# Estimates from a network trained on simulations for possibly hypothetical materials (not simulated directly)

ML-DFT (r2SCAN) predicts that Ta2MgGa3 [P63/mmc] has a spectral reflectance R(λ) at 550 nm of 51.2 %.